{"compound": "Ca₄ZnPt₂Au", "space_group": "R3̄m, #166", "method": "ML-r2SCAN", "plasma frequency ωp [eV]": 5.0}